Surrogate-model predictions

compound	functional	remark	work of separation [J/m²]
film of BaNb₄O₆(001) on BiOF(001)	surrogate r2SCAN+rVV10	this method failed a lab check: work of separation	0.92
film of Mo₂B(101) on SrGa₄(103)	surrogate r2SCAN+rVV10	-	3.01
Immm V3B4(001) on Fd-3m LuRh2(110)	surrogate r2SCAN+rVV10	-	4.71
film of Pa(110) on tetragonal MoO₂(100)	surrogate r2SCAN+rVV10	-	3.9
Al(111)/PbF₂(110)	surrogate r2SCAN+rVV10	this method failed a lab check: a work of adhesion's change between two substrates	0.76
film of Ti₂AlC(0001) on PaN(111)	surrogate r2SCAN+rVV10	-	3.52
Al(001) on PdSi(011) (MnP structure)	surrogate r2SCAN+rVV10	this method has passed no lab check, and failed one on pairs that react	2.25
Cd(0001)/KBr(110)	surrogate r2SCAN+rVV10	this method failed a lab check: a work of adhesion's change between two substrates	0.32
Fm-3m Co2MnSi(110) on Fm-3m Cu(100)	surrogate r2SCAN+rVV10	-	3.41
film of NaBr(110) on TiS₃(10-1)	surrogate r2SCAN+rVV10	-	0.26
P42/n Zr3Ge(100) on I41md NbAs(001)	surrogate r2SCAN+rVV10	-	3.79
Fd-3m HfMo2(111) on P63/mmc AlTi4N3(0001)	surrogate r2SCAN+rVV10	-	5.84